Estimates, from a fitted model

Columns: ML-estimated Debye temperature [K]; ML-estimated shear modulus [GPa]; ML-estimated enthalpy of formation [eV/atom]; ML-estimated mean atomic volume [Å³/atom]; ML-estimated melting point [K]
YGe3Mo4: 407 90 -0.38 16.7 2000
K2LaPWO8: 315 27.0 -2.79 15.7 1400
HfIrGa: 248 59 -0.86 16.7 2000
Li0.88Nb3O0.46N3.54: 477 126 -1.32 10.7 2200
MnGaAu2 [Fm-3m, No. 225]: 164 22.4 -0.25 16.1 1100
CsLa2BaO4: 258 32.3 -3.02 20 2000
B2SiW2: 531 180 -0.37 10.9 2500
Cr1.8Fe0.2As: 359 59 -0.24 13.7 1500
Ti5GaSn2: 371 59 -0.49 18.0 1800
Sr3Ni6SbAs7: 250 32.3 -0.63 19.3 1300
TaNb4B5: 689 208 -0.83 11.3 3400
PrSbPt: 228 41.4 -1.24 24 1800
SbSn2: 194 22.9 -0.07 28 580
BaMn2O2: 344 47.2 -2.01 15.8 1800
Ge2Te3: 149 10.9 -0.12 31 690
Co5SiB2: 526 95 -0.34 9.4 1500
Rb4ZnSn3Sb6Se18: 161 11.5 -0.57 30 820
SrAg2GeSe4: 176 15.3 -0.77 25 1100
CuNi5P: 410 74 -0.27 11.1 1400
Li2CaAl4 [C2/c, No. 15]: 502 37.7 -0.27 19.2 1100
CaOs2Sb2: 234 43.1 -0.24 21 1800
Fe2PbN: 231 38.3 -0.02 14.0 1200
Ti3Ge: 375 62 -0.48 16.3 1900
Sm2VO5: 413 62 -3.40 13.6 2300